- Ag2HgSiSeS3 (space group Pc): ML-r2SCAN+rVV10 lattice contribution to the thermal conductivity at room temperature (directional average, single isotope per element, r2SCAN + BTE) 0.298 W/(m·K)
- cubic GaAs (111)B on cubic BaSnO3 (100): ML-r2SCAN+rVV10 with HSE06 band edges VBM of the film relative to the substrate 2.14 eV
- FeSn/4H-SiC (0001): ML-DFT (r2SCAN) areal energy density of the interface 2.22 J/m^2
- TaN (100)–1L-GaTe interface: ML-r2SCAN+rVV10 unrelaxed work of separation W_sep 1.34 J/m^2
- SrIr4Si2As4 (space group I-42m): ML-hybrid DFT (HSE06) ε_inf 17.6
- AlBiO4 (space group I41md): ML-hybrid DFT (HSE06) predicted band gap Eg 1.21 eV
- amorphous La88Sn12 oxide: ML-r2SCAN+rVV10 (remark: a learned potential made the glass) formation energy -3.44 eV per atom
- Zr3Ti2Cu3 (space group Immm): ML-DFT (r2SCAN) ωp 3.01 eV
- ScTiGa3Cu3 (space group R-3m), (0001) face: ML-r2SCAN+rVV10 WF 3.95 eV
- Td-WTe2–1L-α-In2Se3 (octahedral In down) interface: ML-r2SCAN+rVV10 with HSE06 band edges (remark: this method failed a lab check) Schottky barrier height for electrons -0.20 eV
- Ba5Y3Ga6BiO20 (space group C2/m): ML-r2SCAN+rVV10 effective mass (holes) 6.1 m_0
- ordered ZnTe0.5Se0.5 (space group P3m1), Li atom occupying a Zn lattice site (Li_Zn), at the allowed chemical potentials that minimize its formation energy: ML-r2SCAN+rVV10 with HSE06 band edges (remark: further charges may be stable) midgap formation energy -0.13 eV
- Zr6Pd16Ge7 (space group Fm-3m): ML-DFT (r2SCAN) modulus of elasticity in shear 63 GPa
- GdRu4Sn4As2 (space group I-42m), (112) surface: ML-DFT (r2SCAN) energy of hydrogen adsorption with the regularized-restored SCAN (r²SCAN) functional -0.90 eV
- TiO2 (101) (I4_1/amd) on rhombohedral RbTbSe2 (0001): ML-r2SCAN+rVV10 with HSE06 band edges (remark: 4f levels left out) VBM of the film relative to the substrate -3.29 eV
- rock-salt InTe (111)/orthorhombic YAlO3 (001) junction: ML-r2SCAN+rVV10 (remark: this method failed a lab check) W_sep 0.67 J/m^2
- Li2PdSi5Se4S8 (space group I4/mcm), I atom occupying a S lattice site (I_S): an ML model of the study of a defect (r2SCAN, against HSE06's band edges) (remark: further charges may be stable) E_f(defect) at EF = (EV + EC)/2 for the most favorable chemical potentials 1.92 eV
- CsRbTi2Se4 (space group P-1): ML-r2SCAN+rVV10 predicted band gap Eg 0.52 eV
- CaIr4Si4 (space group I4/m), (110) face: ML-DFT (r2SCAN) WF 3.16 eV
- Mg2V2O7 (space group P2_1/c), Li atom occupying a Mg lattice site (Li_Mg), at the allowed chemical potentials that minimize its formation energy: ML-r2SCAN with HSE06 band edges (remark: further charges may be stable) midgap formation energy 0.80 eV
- Hf4AuC2Bi (space group P-6m2), (11-20) face: ML-DFT (r2SCAN) WF 3.58 eV
- AgH (space group P-1): ML-DFT (r2SCAN) clamped-ion permittivity ε∞ computed with the r2SCAN functional 7.86
- S in Ir at 450 K: ML-DFT (r2SCAN) grain boundary segregation free energy -1.92 eV
- Nb/O-terminated diamond (110): ML-DFT (r2SCAN) areal energy density of the interface -3.77 J/m^2